Neural-network predictions for known or invented materials (not first-principles results).

BiCrO<sub>2</sub>(OLi)<sub>2</sub> (#15) / ML-r2SCAN+U / modulus of rigidity 53 GPa